Neural-network predictions for materials that may not exist (not simulated directly):

[ML-r2SCAN meta-GGA] Ni2Ge/AlGaN2(000-1) interface: interface energy = 2.14 J/m²
[ML-r2SCAN meta-GGA] NbO/InP(110) interface: interface energy = -0.30 J/m²
[ML-r2SCAN meta-GGA] CoSn2/SiGe(110) interface: interface energy = 0.69 J/m²
[ML-r2SCAN meta-GGA] Ti3Pd5 on GaN(0001): interface energy = 0.85 J/m²
[ML-r2SCAN meta-GGA] HfMo2 on GaAs(001): interface energy = 0.41 J/m²
[ML-r2SCAN meta-GGA] TaC on InAs(001): interface energy = 1.33 J/m²
[ML-r2SCAN meta-GGA] TiPdGe on Si(001), with segregated Ge: interface energy = 0.74 J/m²
[ML-r2SCAN meta-GGA] RhTe2/Si(110) interface, with Mg segregation: interface energy = 0.26 J/m²